Estimated by a model fitted to DFT

monoclinic HfO2, F replacing an O atom next to Te in place of one O atom
functional: ML-HSE06
remark: shallow levels aren't counted
distance of the +1/-1 level below the conduction band: 0.63 eV

wurtzite GaN, interstitial Cr atom directly beside the N_i defect
functional: estimated HSE06
binding energy for Cr_i(+1) + N_i(+1) → Cr_i–N_i(+2): 1.2 eV

wurtzite AlN, Ca_Al-Sn_Al complex
functional: ML-predicted HSE06
neutral-state association energy: 4.2 eV

TiSi2 in Fddd, vacancy-mediated gold diffusion, C54, on Si's site, paired with a vacancy of Si
functional: ML-predicted r2SCAN
kinetic barrier to long-range diffusion: 1.47 eV

rhombohedral LaAlO3 in R-3c, one Ba atom in place of a host Al atom in the first coordination shell of Zn occupying one La site
functional: ML-estimated HSE06
binding energy (positive if they attract) (Ba_Al(+1) + Zn_La(-1) → Ba_Al–Zn_La(0)): 1.72 eV

germanium, substitutional Re on the Ge sublattice diffusing with a Ge vacancy in charge state -2
functional: ML-predicted r2SCAN
migration barrier: 1.39 eV

C-type Y2O3, N on the O site paired with a Mn_i interstitial
functional: estimated HSE06
remark: shallow levels aren't counted
transition level above valence band (+1/0): 3.2 eV

bulk 2H-WSe2, nearest-neighbor pair of a Li_i interstitial and a missing W atom
functional: ML-predicted HSE06
binding energy (Fermi level at mid-gap): 0.98 eV

ZnTe in F-43m, Ca replacing a Zn atom paired with a V_Te vacancy
functional: ML-predicted HSE06
binding energy (positive if they attract) (between neutral defects): 0.57 eV

Si-I, 1NN complex of Ag substituting for Si with Sn at a site normally held by Si
functional: ML-HSE06
remark: shallow levels aren't counted
+1/0 thermodynamic level (from VBM): 0.2 eV

ZrO2 in P42/nmc, Fe_Zr bound to a nearest-neighbour Zr vacancy with charge 0, tetragonal
functional: surrogate HSE06
migration barrier: 3.24 eV

3C-SiC, complex of a H_C substitution and N on the C site
functional: ML-HSE06
remark: shallow levels aren't counted
+2/+1 level, VBM-referenced: 0.24 eV

tetragonal SrTiO3, Si on the Sr sublattice and a vacant Sr site side by side
functional: estimated HSE06
binding energy, neutral complex from neutral partners: 5.17 eV

ZnS, Ti_Zn–V_Zn complex [-2], zinc-blende
functional: surrogate r2SCAN
migration barrier: 1.51 eV

sapphire (Al2O3), As occupying one Al site immediately neighbouring an interstitial Cu atom
functional: ML-estimated HSE06
binding energy (positive if they attract) (between neutral defects): 2.93 eV

α-quartz SiO2, Hf occupying one Si site paired with a single Si atom replacing O at nearest-neighbour distance
functional: ML-HSE06
remark: shallow levels aren't counted
transition level above valence band (+5/+4): 0.56 eV

wurtzite ZnO, nitrogen replacing an oxygen atom next to a cobalt interstitial
functional: ML-estimated HSE06
energy released by the reaction N_O(0) + Co_i(+1) → N_O–Co_i(+1): 1.27 eV

InGaZnO4 in P2/m, Ca occupying one In site as a nearest neighbour of Ca occupying one In site, an ordered alloy
functional: surrogate HSE06
fixed-charge binding energy (q = 0): 0.38 eV

YOF in R-3m, interstitial antimony diffusion, rhombohedral, charge -1
functional: ML-predicted r2SCAN
activation energy for migration: 1.14 eV

GaAs in F-43m, W on interstitial sites [+1], zinc-blende
functional: ML-predicted r2SCAN
energy barrier for diffusion (excluding formation): 1.32 eV

BeO in P63mc, Au(i) in the +1 charge state, wurtzite
functional: surrogate r2SCAN
long-range migration barrier: 0.85 eV

CdTe in F-43m, Mo on interstitial sites in charge state +1, zinc-blende
functional: surrogate r2SCAN
migration energy: 0.74 eV

GaSb in F-43m, interstitial Si in charge state +2, zinc-blende
functional: estimated r2SCAN
activation energy for migration: 0.91 eV

β-Ga2O3, Mo-on-Ga substitution adjacent to one As atom in place of a host O atom
functional: ML-HSE06
binding energy (positive if they attract) (Fermi level at the host's own trapped hole's level): -3.45 eV

rutile GeO2 in P42/mnm, N on O's site next to Sc on Ge's site
functional: estimated HSE06
fixed-charge binding energy (q = +4): 2.36 eV

β-Si3N4 in P63/m, nearest-neighbour configuration of the Te_N substitutional defect and Nb occupying one Si site
functional: ML-HSE06
defect-pair binding energy for Nb_Si(-1) + Te_N(0) → Nb_Si–Te_N(-1): 2.04 eV

ZrSiO4, In interstitial, q = +1, zircon-type
functional: ML-predicted HSE06
migration barrier: 0.2 eV

2H-MoS2, F on S's site next to Zn on Mo's site
functional: estimated HSE06
neutral binding energy: 1.76 eV

HfZrO4 in Pc, Al_Hf-W_Zr pair, an ordered alloy
functional: ML-HSE06
remark: shallow levels aren't counted
+1/0 level, VBM-referenced: 3.42 eV

rock-salt MgO, beryllium replacing a magnesium atom paired with sodium in place of one magnesium atom
functional: ML-predicted HSE06
remark: shallow levels aren't counted
energy of the +1/0 transition above the valence band top: 0.13 eV

rutile SnO2 in P42/mnm, P on the O site beside Li in place of one Sn atom
functional: estimated HSE06
binding energy of the neutral pair: 6.05 eV

zinc-blende InP, Fe on In's site next to N on P's site
functional: ML-estimated HSE06
binding energy (positive if they attract) (Fermi level at the valence band's top): 0.07 eV